These calculated values have been blurred a little, so none is exact.

The partition energy ΔE_part (Si₀.₅Ge₀.₅ − Si) obtained with approximate HSE06 for the Si₀.₅Ge₀.₅/Si(111) heterojunction with B on an interfacial Ge or Si site (1.95×10¹⁴/cm²) (remark: the alloy is an ordered stand-in) is about -0.4 eV.
The short answer is that the approximate HSE06 partition energy ΔE_part (in Ge relative to in Si) for Al_Ge or Al_Si at the Ge/Si(001) interface (1.69×10¹⁴/cm²) is about -0.9 eV.
Next is Pb in place of Ge or Si at the interface of Si0.75Ge0.25 on Si(110) (1.19×10¹⁴ per cm²) (remark: the alloy is an ordered stand-in), where approximate r2SCAN puts the partition energy ΔE_part (Si₀.₇₅Ge₀.₂₅ − Si) at about 0.16 eV.
The predicted ΔE for solute transfer (bulk GaAs → bulk AlAs) for the AlAs/GaAs(001) heterojunction with an interfacial N_As defect (1.56×10¹⁴/cm²), using approximate r2SCAN, is -1.17 eV.
In this work, the energy of transfer from bulk Si₀.₂₅Ge₀.₇₅ to bulk germanium for the Ge/Si₀.₂₅Ge₀.₇₅(001) heterojunction with Cu incorporated interstitially at the interface (1.59×10¹⁴/cm²) (remark: another sort of site lies lower; the alloy is an ordered stand-in) at the approximate HSE06 level is 0.2 eV.
Based on approximate HSE06, the partition energy ΔE_part (in Ge relative to in Si) for C in place of Ge or Si at the interface of Ge on Si(111) (1.95×10¹⁴ per cm²) is estimated at about 0.25 eV.
At the approximate r2SCAN level, the partition energy ΔE_part (Si₀.₇₅Ge₀.₂₅ − Si) for Br_i at the Si₀.₇₅Ge₀.₂₅/Si(110) heterointerface (1.19×10¹⁴/cm²) (remark: another sort of site lies lower; the alloy is an ordered stand-in) is about 0.0 eV.
With approximate HSE06, the ΔE for solute transfer (bulk In₀.₅Ga₀.₅As → bulk In₀.₅Al₀.₅As) for substitutional B on the Al, Ga or In site at the In₀.₅Al₀.₅As/In₀.₅Ga₀.₅As(001) heterointerface (1.44×10¹⁴/cm²) is 0.22 eV.
Applied to a substitutional Mg impurity (Al or Ga site) at the Al₀.₂₅Ga₀.₇₅N/GaN(0001) interface (2.85×10¹⁴/cm²), approximate HSE06 gives the ΔE for solute transfer (bulk GaN → bulk Al₀.₂₅Ga₀.₇₅N) as -0.08 eV.
For Mg_Ge or Mg_Si at the Si₀.₅Ge₀.₅/Ge(001) heterointerface (1.55×10¹⁴/cm²) (remark: the alloy is an ordered stand-in), the approximate HSE06 partition energy ΔE_part (Si₀.₅Ge₀.₅ − Ge) is about 0.35 eV.
Entry for the Si₀.₇₅Ge₀.₂₅/Si(001) heterojunction with Bi on an interfacial Ge or Si site (1.69×10¹⁴/cm²) (remark: the alloy is an ordered stand-in): approximate r2SCAN partition energy ΔE_part (Si₀.₇₅Ge₀.₂₅ − Si) = 0.00 eV.
Method: approximate HSE06; property: ΔE for solute transfer (bulk InP → bulk In₀.₅Al₀.₅As); structure: a substitutional Be impurity (Al or In site) at the In₀.₅Al₀.₅As/InP(001) interface (1.43×10¹⁴/cm²); value: about -0.1 eV.
Our approximate r2SCAN estimate of the ΔE for solute transfer (bulk GaN → bulk In₀.₂₅Ga₀.₇₅N) for the In₀.₂₅Ga₀.₇₅N/GaN(0001) heterojunction with an interfacial As_N defect (2.85×10¹⁴/cm²) is about -0.3 eV.
Approximate r2SCAN | the Si/Si₀.₇₅Ge₀.₂₅(001) heterojunction with O incorporated interstitially at the interface (1.66×10¹⁴/cm²) (remark: the alloy is an ordered stand-in; a nearly equal site gives another shift) | energy of transfer from bulk Si₀.₇₅Ge₀.₂₅ to bulk silicon | about 0.1 eV
What does approximate HSE06 give for the ΔE for solute transfer (bulk GaAs → bulk In₀.₂₅Ga₀.₇₅As) of F as an interstitial at the interface of In0.25Ga0.75As on GaAs(001) (1.56×10¹⁴ per cm²)? about -0.1 eV.
For the Si₀.₇₅Ge₀.₂₅/Si(110) heterojunction with C on an interfacial Ge or Si site (1.19×10¹⁴/cm²) (remark: the alloy is an ordered stand-in), approximate r2SCAN gives the partition energy ΔE_part (Si₀.₇₅Ge₀.₂₅ − Si) as -0.05 eV.
System: the In₀.₅Al₀.₅As/In₀.₅Ga₀.₅As(001) heterojunction with an interfacial Sb_As defect (1.44×10¹⁴/cm²); functional: approximate r2SCAN; ΔE for solute transfer (bulk In₀.₅Ga₀.₅As → bulk In₀.₅Al₀.₅As): 0.20 eV.
The entry for the In₀.₂₅Ga₀.₇₅As/GaAs(001) heterojunction with an interfacial Bi_As defect (1.56×10¹⁴/cm²) records the approximate HSE06 ΔE for solute transfer (bulk GaAs → bulk In₀.₂₅Ga₀.₇₅As) as about 0.00 eV.
